Estimates for ideal, clean interfaces

Formula	Functional	Remark	Result
cubic strontium fluoride (111)/orthorhombic SrGa2Te4(110)	estimated r2SCAN+rVV10	-	work of separation (WoS) 0.27 J/m2
potassium(110) coating on Ca-terminated calcium stannate (010)	estimated r2SCAN+rVV10	this method failed a lab check: a work of adhesion's change between two substrates	interfacial cleavage energy 0.5 J/m2
I4/mcm CoSn2(101) on Cmc21 Cs2S3(110)	estimated r2SCAN+rVV10	this method failed a lab check: work of separation	work of separation (WoS) 0.39 J/m2
orthorhombic strontium hafnate (101)/cubic germanium(100)	estimated r2SCAN+rVV10	-	work of separation (WoS) 1.12 J/m2
cubic FeNi3(110)/trigonal germanium dioxide (10-11)	estimated r2SCAN+rVV10	this method failed a lab check: work of separation	work of separation (WoS) 1.99 J/m2
β-WP2(010)/D0a TaNi3(010)	estimated r2SCAN+rVV10	-	work of separation (WoS) 3.91 J/m2
cerium(001) coating on calcium titanate (001)	estimated r2SCAN+rVV10	this method failed a lab check: a work of adhesion's change between two substrates	interfacial cleavage energy 2.03 J/m2
cubic HfRu(100)/tetragonal FeNi(001)	estimated r2SCAN+rVV10	-	work of separation (WoS) 4.17 J/m2
P-3m1 SrMg2As2(0001) on Pnma Sb2S3(100)	estimated r2SCAN+rVV10	-	work of separation (WoS) 0.42 J/m2
iridium(111) coating on vanadium carbide (001)	estimated r2SCAN+rVV10	this method has passed no lab check, and failed one on pairs that react	interfacial cleavage energy 3.09 J/m2
Pm-3m HoTl(100) on Fm-3m ZrO2(111)	estimated r2SCAN+rVV10	this method failed a lab check: work of separation	work of separation (WoS) 1.87 J/m2
antiperovskite Ti3AlN(100)/monoclinic zirconium tritelluride (001)	estimated r2SCAN+rVV10	-	work of separation (WoS) 1.54 J/m2